README: all listed values are machine-learned estimates of what the stated method would give and should not be cited as calculations or measurements. Some random noise has been added.

With ML-predicted r2SCAN+rVV10, the interfacial work of separation for TiN(001) on FeB-type HfSi(111) with Cl at 1/3 monolayer coverage between them (remark: this method has passed no lab check, and failed one on pairs that react) is 0.9 J/m2.
ML-predicted r2SCAN puts the impurity-modified work of separation for Cu(111) on MoSi-ended Mo3Si(001) (A15 structure) with 13.7 atoms/nm² of N trapped beneath the film (remark: not checked against measurements) at 1.7 J/m2.
The predicted work of separation (relaxed separated slabs minus the joined interface, per unit area, with the impurity on its preferred side) for In(101) on ZrSi2(001) (C49 structure) with S at 2/3 monolayer coverage where the two meet (remark: not checked against measurements), using ML-predicted r2SCAN, is 0.4 J/m².
The ML-predicted r2SCAN prediction for the interfacial work of separation (both surfaces relaxed, impurity retained by the one that binds it more strongly) of the Pt(111)/rock salt-type MgO(110) junction incorporating 0.77 ML of Si (remark: not checked against measurements) is 0.6 J/m².
ML-predicted r2SCAN puts the relaxed work of separation for Pt(001) on baddeleyite-type HfO2(-111) with an amount of Cl equivalent to 0.94 ML trapped beneath the film (remark: not checked against measurements) at 0.51 J/m².
Based on ML-predicted r2SCAN, the film-substrate work of separation (including relaxation, with the impurity remaining on the surface where it is more stable) for Pb(111) on AlF3(01-12) (rhombohedral trifluoride structure) with H at a dose of 3.1e14 cm^-2 trapped beneath the film (remark: not checked against measurements) is estimated at 0.0 J/m2.
[ML-predicted r2SCAN+rVV10] The work of separation (relaxed separated slabs minus the joined interface, per unit area, with the impurity on its preferred side) for a film of Pt(111) on La-ended La2SiO5(010) (X1 oxyorthosilicate structure) with 0.50 ML of Ti at the interface (remark: this method failed a lab check: a work of adhesion's change between two substrates) is 1.4 J/m2.
[ML-predicted r2SCAN+rVV10] The relaxed separation energy per unit area for Ti2N(111) (anti-rutile structure) covered first with S at an areal density of 10.9 nm^-2 and then with Cu(111) (remark: this method has passed no lab check, and failed one on pairs that react) is 1.57 J/m².
The short answer is that the ML-predicted r2SCAN+rVV10 work of separation (relaxed separated slabs minus the joined interface, per unit area, with the impurity on its preferred side) for NiAl(110) on SrO-ended cubic perovskite-type SrTiO3(001) with B at an areal density of 2.2 nm^-2 between them (remark: this method failed a lab check: a work of adhesion's change between two substrates) is 1.9 J/m².
With exchange and correlation described by ML-predicted r2SCAN+rVV10, the work of separation (relaxed, with the impurity staying on whichever surface gives the lower energy) for the Cd(0001)/B-ended CuAl2-type Mo2B(001) interface after the addition of 11.4 atoms/nm² of S (remark: this method has passed no lab check, and failed one on pairs that react) is about 0.94 J/m².
